Learned estimates of DFT results for materials that may not exist

Within ML-r²SCAN+rVV10, a-(Al2O3)0.527(SiO2)0.336(ZnO)0.137 (remark: a learned potential made the glass) is found to have a Young's modulus of 127 GPa.

a-Ge35Te42S23 was studied in ML-r²SCAN+rVV10 (remark: a learned potential made the glass), where its Young's modulus equals 22 GPa.